Predictions of a model fitted to DFT for real and hypothetical materials.

Crystal; Symmetry; Method; Compressional wave velocity [km s⁻¹]
FeAg5; P-62m, No. 189; ML-r2SCAN; 3.88
FeNiON; Pca2_1, No. 29; ML-r2SCAN; 6.28